Learned estimates of DFT results for real and hypothetical materials (not calculations).

amorphous SiO2/HfO2 interface modified by an oxide layer of 75 at.% Ac and 25 at.% Po on a cation basis by ML-r²SCAN (remark: a learned potential made the glass; this method failed a lab check; the HfO2 is largely crystalline) → ΔVth -0.877 V
In0.25Ga0.75As0.1875Sb0.8125/In0.1875Al0.8125As0.625Sb0.375 on InP(001) by ML-HSE06 + spin-orbit coupling (remark: this method failed a lab check) → VBM of In0.25Ga0.75As0.1875Sb0.8125 relative to In0.1875Al0.8125As0.625Sb0.375 0.81 eV